Approximate values from a learned model for real and hypothetical materials (not simulated directly).

Calculations on ordered Ca3Sb0.5AsP0.5 in P21/c, monoclinic with ML-r²SCAN+rVV10 yield a predicted spin-orbit-corrected direct band-gap energy of 1.39 eV.
Calculations on potassium silver gold bromide (K2AgAuBr6) in I4/mmm, tetragonal with ML-r²SCAN+rVV10 yield a predicted spin-orbit-corrected direct band-gap energy of 0.42 eV.
Calculations on KNbOI4 in C2 with ML-hybrid DFT (HSE06) yield a predicted spin-orbit-corrected direct band-gap energy of 1.39 eV.
Calculations on rubidium sodium hafnium selenide (RbNaHfSe3) in Cmcm, orthorhombic with ML-r²SCAN+rVV10 yield a predicted spin-orbit-corrected direct band-gap energy of 1.83 eV.
Calculations on potassium thallium phosphide (K2TlP) in Fm-3m, cubic with ML-r²SCAN+rVV10 yield a predicted spin-orbit-corrected direct band-gap energy of 0.80 eV.
Calculations on K9Pa3Sb4Te4S26 in Ibam with ML-hybrid DFT (HSE06) yield a predicted spin-orbit-corrected direct band-gap energy of 2.10 eV.
Calculations on Li2SbNpO6 in Fm-3m, cubic with ML-hybrid DFT (HSE06) yield a predicted spin-orbit-corrected direct band-gap energy of 2.76 eV.
With ML-GW (G0W0 from r²SCAN), we obtain for Nd2SiO5 in C2/c, monoclinic (remark: 4f levels left out) a predicted spin-orbit-corrected direct band-gap energy of 7.07 eV.
Calculations on HgCdS2 in P-4m2 with ML-hybrid DFT (HSE06) yield a predicted spin-orbit-corrected direct band-gap energy of 1.20 eV.
Calculations on zirconium magnesium chloride (ZrMgCl6) in P-31c, trigonal with ML-r²SCAN+rVV10 yield a predicted spin-orbit-corrected direct band-gap energy of 3.89 eV.
Calculations on Te13H36C13S2N8 in P-1, triclinic with ML-r²SCAN+rVV10 yield a predicted spin-orbit-corrected direct band-gap energy of 1.09 eV.
With ML-hybrid DFT (HSE06), we obtain for Ca2AsO2SI in P21/m a predicted spin-orbit-corrected direct band-gap energy of 4.08 eV.